A fitted model's guesses (not first-principles results)

## RbNaHg<sub>2</sub>I<sub>6</sub> [R3]
ML-r2SCAN+rVV10 results
energy separation to the next conduction band: 1.27 eV

## Cd<sub>2</sub>CrHfO<sub>6</sub> [P4/mmm]
ML-r2SCAN+U results
net magnetic moment μ: 0.027 μ_B/atom

## YMgIr2 [Fm-3m]
ML-r²SCAN results
plasmonic figure of merit −ε′/ε″ at 633 nm: 0.69

## fcc Al(111)/orthorhombic Bi<sub>2</sub>TeO<sub>6</sub>(110) interface
ML-r2SCAN+rVV10 results
minimum interfacial distance: 1.75 Å